Surrogate-model predictions

Q: What does estimated r2SCAN+rVV10 give for the PdCoO2(0001) (R-3m)/SrCl2(110) (Fm-3m) interface (remark: this method failed a lab check: work of separation)?
A: The separation work is 1.22 J/m^2.